A fitted model's guesses.

| formula | symmetry | method | remark | predicted bandgap [eV] |
|---|---|---|---|---|
| MgCoDyGeO6 | #146 | ML-HSE06 | 4f levels left out | 4.28 |
| IrSF | #12 | ML-HSE06 | - | 2.19 |
| K2Na4Mn2CdGe6O18 | #2 | ML-HSE06 | - | 2.79 |
| Ba2EuTe2 | #127 | ML-HSE06 | - | 0.81 |